# ML estimates for known or invented materials (not calculations)

Crystal; Space group; Method; Result
Zn2GeO4(100) surface; No. 14; ML-DFT-r2SCAN; ionization potential (IP) 7.03 eV
W3Si2N2; No. 11; ML-r2SCAN+rVV10; shear elastic modulus 164 GPa